Mg₄Pd₅Sr₄ (R3m, No. 160) | ML-DFT (r2SCAN) | highest plasma frequency 3.71 eV
Al₃Ca₃Ge₂Pd (P6̄2m, No. 189) | ML-DFT (r2SCAN) | highest plasma frequency 3.44 eV
Ir8Sn (I4/mmm) | ML-DFT (r2SCAN) | highest plasma frequency 5.24 eV
Hf6CrSe2 (P-62m) | ML-DFT (r2SCAN) | highest plasma frequency 3.61 eV
BaGaGeSr (Amm2, No. 38) | ML-DFT (r2SCAN) | highest plasma frequency 2.80 eV
Ge₃NbPt₄Sr₂ (P4̄m2, No. 115) | ML-DFT (r2SCAN) | highest plasma frequency 3.05 eV
Pd₂Te (C2/c, No. 15) | ML-DFT (r2SCAN) | highest plasma frequency 5.46 eV
AuRu₂Y₆ (Immm, No. 71) | ML-DFT (r2SCAN) | highest plasma frequency 1.87 eV
IrPdSn2 (Pmc21) | ML-DFT (r2SCAN) | highest plasma frequency 5.05 eV
BaCa7Ac16La8Au32 (P-3m1) | ML-DFT (r2SCAN) | highest plasma frequency 3.28 eV
Ir₂LaNi₃ (Cmcm, No. 63) | ML-DFT (r2SCAN) | highest plasma frequency 3.51 eV
Au₂FeNb₂Zn₁₅Zr₄ (I4/mmm, No. 139) | ML-DFT (r2SCAN) | highest plasma frequency 2.82 eV
Zr5Ir4Tl (P4/mmm) | ML-DFT (r2SCAN) | highest plasma frequency 5.19 eV
monoclinic tricobalt tetraselenide | ML-DFT (r2SCAN) | highest plasma frequency 0.99 eV
CaIn₄Ni₂Y (Amm2, No. 38) | ML-DFT (r2SCAN) | highest plasma frequency 4.39 eV
Ba₃Bi₄Cd₂ (C2/m, No. 12) | ML-r²SCAN+rVV10 | highest plasma frequency 2.09 eV